# Learned estimates of DFT results (not first-principles results)

glassy Ga0.66Al0.34O1.5 was studied in ML-r2SCAN meta-GGA (remark: a learned potential made the glass), where its formation energy equals -2.54 eV/atom. Ca4In3Si [Pmm2] was studied in ML-r2SCAN meta-GGA, where its bulk modulus equals 38.6 GPa. Within ML-r2SCAN+rVV10, RbAgBrCl [P4/nmm] is found to have an electron effective mass of 0.39 electron masses. Ag2MnSnS4 [I-4] was studied in ML-HSE06 hybrid DFT, where its predicted band gap equals 1.76 eV. Si0.4375Ge0.5Sn0.0625/Si0.8125Ge0.1875 on Ge(001) was studied in ML-HSE06+SOC (remark: this method failed a lab check), where its electron barrier from the first layer into the second equals -0.45 eV. Within ML-r2SCAN meta-GGA, the (10-11) surface of LaFeO3 [R-3c] is found to have an ionization energy of 4.61 eV. MoB on Si(111), with segregated In was studied in ML-r2SCAN meta-GGA, where its interface energy equals 1.52 J/m². Within ML-r2SCAN+rVV10, amorphous Ge21As22Te40S17 (remark: a learned potential made the glass) is found to have a Young's modulus of 21.0 GPa. Within ML-r2SCAN meta-GGA, Ti3W4Al2 [P3m1] is found to have a formation energy of -0.15 eV per atom. Na3AcSc2Te6 [C2/m] was studied in ML-r2SCAN+rVV10, where its predicted band gap equals 1.36 eV. Within ML-HSE06+SOC, In0.4375Al0.5625As0.8125P0.1875/In0.5625Al0.4375P on GaAs(001) (remark: this method failed a lab check) is found to have an electron barrier from the first layer into the second of -0.04 eV. Hf2V2O7 [Fd-3m] was studied in ML-HSE06 hybrid DFT, where its predicted band gap equals 2.48 eV. The neutral Sn vacancy in Ga4Sn [I4/mmm] (Sn-rich) was studied in ML-r2SCAN meta-GGA, where its formation energy equals 0.14 eV. Within ML-r2SCAN+rVV10, the Ni2In3(0001) [P-3m1]/Tb(0001) [P6_3/mmc] interface (remark: this method failed a lab check) is found to have a work of separation of 2.72 J/m². glassy P46S5Se42Te7 was studied in ML-r2SCAN+rVV10 (remark: a learned potential made the glass), where its Young's modulus equals 16.3 GPa. Pmc21 AlInN2(100) [wurtzite (11-20)] on P-4m2 AlInAs2(100) [zincblende (110)] was studied in ML-r2SCAN+rVV10 with HSE06 band edges, where its valence offset (film less substrate) equals -1.16 eV. Within ML-HSE06+SOC, the interface of InAlP (In content 56.25%) with AlGaAs (Al content 25%), strained to GaAs0.375P0.625 (001) (remark: this method failed a lab check) is found to have a hole barrier from the first layer into the second of -0.58 eV. amorphous As26Ge17S57 was studied in ML-r2SCAN+D3 (remark: a learned potential made the glass), where its formation energy equals -0.16 eV/atom. The (10-14) face of Ra5N3 [R-3m] was studied in ML-r2SCAN meta-GGA, where its surface energy equals 0.24 J/m². Within ML-r2SCAN meta-GGA, Y2Fe3Pd15 [R-3m] is found to have a shear modulus of 52 GPa. Within ML-r2SCAN+rVV10 with HSE06 band edges, a film of TiAl3(001) [I4/mmm] on AlN(10-10) [P6_3mc] (remark: this method failed a lab check) is found to have an electron barrier of 2.53 eV. Within ML-r2SCAN meta-GGA, Al5Co4 [C2/m] is found to have a bulk modulus of 146 GPa. Zr migration by the vacancy mechanism in SrZr2 [Imma] (path: the easiest) was studied in ML-r2SCAN on a learned potential's paths, where its migration barrier equals 0.76 eV. AgSbTeS [C2/m] (at 300 K) was studied in ML-r2SCAN meta-GGA, where its isotopically pure lattice thermal conductivity equals 0.58 W/(m K). Within ML-r2SCAN+rVV10, Tm3HgIn [Cmcm] is found to have a bulk modulus of 67 GPa. Within an ML model of a learned potential, amorphous S54Ti27Y19 oxide is found to have a density of 3.52 g/cm³. Within ML-r2SCAN+rVV10, Hf5Pt2Cu3In3Sn2 [R3m] is found to have a predicted band gap of 0.17 eV. GeIn2Te4 [R-3m] was studied in ML-r2SCAN+rVV10, where its electron effective mass equals 0.233 electron masses. Ti6Mn5Sn28Ir7Rh8 [P4/mmm] was studied in ML-r2SCAN meta-GGA, where its shear modulus equals 52 GPa. C12H10Cl2NNaSr5 [P-1] was studied in ML-r2SCAN+rVV10, where its shear modulus equals 23.1 GPa. Pd with Si in solid solution (650 K) was studied in ML-r2SCAN meta-GGA, where its free energy of segregation to grain boundaries equals -0.93 eV. Within ML-r2SCAN meta-GGA, Dy2WO6 [P4_2/mnm] (at 300 K) is found to have an isotopically pure lattice thermal conductivity of 7.1 W/(m K).